Neural-network predictions for known or invented materials (not calculations).

ML-DFT (r2SCAN) run on MnMo electrode on HfO2 (remark: a learned potential made the glass; this method failed a lab check) finished: effective gate work function φm,eff = 3.92 eV
ML-DFT (r2SCAN) run on crystalline Ti3HfN4 on amorphous ZrO2 (remark: a learned potential made the glass; this method failed a lab check) finished: effective gate work function φm,eff = 3.60 eV
ML-DFT (r2SCAN) run on LaCa electrode on Al2O3 (remark: a learned potential made the glass; this method failed a lab check) finished: effective gate work function φm,eff = 3.32 eV
ML-DFT (r2SCAN) run on crystalline Hf3TaN4 electrode on ZrO2 (remark: a learned potential made the glass; this method failed a lab check) finished: effective gate work function φm,eff = 4.08 eV
ML-DFT (r2SCAN) run on Ru3Co electrode on ZrO2, with 7 interfacial O atoms per nm² (remark: a learned potential made the glass; this method failed a lab check) finished: effective gate work function φm,eff = 5.31 eV
ML-DFT (r2SCAN) run on Sn3Ti electrode on ZrO2 (remark: a learned potential made the glass; this method failed a lab check) finished: effective gate work function φm,eff = 4.01 eV
ML-DFT (r2SCAN) run on TaW electrode on Al2O3 (remark: a learned potential made the glass; this method failed a lab check) finished: effective gate work function φm,eff = 3.93 eV
ML-DFT (r2SCAN) run on Zn3Si electrode on HfSiO4 (remark: a learned potential made the glass; this method failed a lab check) finished: effective gate work function φm,eff = 4.15 eV
ML-DFT (r2SCAN) run on Ga3Cu on amorphous HfO2 (remark: a learned potential made the glass; this method failed a lab check) finished: effective gate work function φm,eff = 3.88 eV
ML-DFT (r2SCAN) run on Ru3Nb electrode on ZrO2, with 2 interfacial O atoms per nm² (remark: a learned potential made the glass; this method failed a lab check) finished: effective gate work function φm,eff = 4.34 eV
ML-DFT (r2SCAN) run on crystalline Ta3Ir on amorphous HfSiO4 (remark: a learned potential made the glass; this method failed a lab check) finished: effective gate work function φm,eff = 4.26 eV
ML-DFT (r2SCAN) run on crystalline Ir3Zn electrode on ZrO2 (remark: a learned potential made the glass; this method failed a lab check) finished: effective gate work function φm,eff = 4.79 eV
ML-DFT (r2SCAN) run on Sb3Ir electrode on Al2O3, with 4.5 interfacial O atoms per nm² (remark: a learned potential made the glass; this method failed a lab check) finished: effective gate work function φm,eff = 5.25 eV
ML-DFT (r2SCAN) run on Sr3Nb on amorphous HfSiO4 (remark: a learned potential made the glass; this method failed a lab check) finished: effective gate work function φm,eff = 3.64 eV
ML-DFT (r2SCAN) run on NiSi3 on amorphous SiO2 (remark: a learned potential made the glass; this method failed a lab check) finished: effective gate work function φm,eff = 4.25 eV
ML-DFT (r2SCAN) run on crystalline Ta3WC4 electrode on HfO2, with 2 interfacial O atoms per nm² (remark: a learned potential made the glass; this method failed a lab check) finished: effective gate work function φm,eff = 4.69 eV
ML-DFT (r2SCAN) run on crystalline Ir3Pt electrode on Al2O3 (remark: a learned potential made the glass; this method failed a lab check) finished: effective gate work function φm,eff = 5.47 eV
ML-DFT (r2SCAN) run on crystalline RuN electrode on Al2O3, with 2 interfacial O atoms per nm² (remark: a learned potential made the glass; this method failed a lab check) finished: effective gate work function φm,eff = 4.93 eV
ML-DFT (r2SCAN) run on BaV on amorphous SiO2 (remark: a learned potential made the glass; this method failed a lab check) finished: effective gate work function φm,eff = 2.80 eV
ML-DFT (r2SCAN) run on crystalline Hf3NbN4 on amorphous ZrO2 (remark: a learned potential made the glass; this method failed a lab check) finished: effective gate work function φm,eff = 3.48 eV
ML-DFT (r2SCAN) run on RuTa electrode on Al2O3 (remark: a learned potential made the glass; this method failed a lab check) finished: effective gate work function φm,eff = 4.04 eV
ML-DFT (r2SCAN) run on Os3Mn electrode on ZrO2 (remark: a learned potential made the glass; this method failed a lab check) finished: effective gate work function φm,eff = 4.45 eV
ML-DFT (r2SCAN) run on PtRu on amorphous HfO2 with 4.5 O/nm² between them (remark: a learned potential made the glass; this method failed a lab check) finished: effective gate work function φm,eff = 5.53 eV
ML-DFT (r2SCAN) run on Bi3Ru electrode on Al2O3 (remark: a learned potential made the glass; this method failed a lab check) finished: effective gate work function φm,eff = 4.24 eV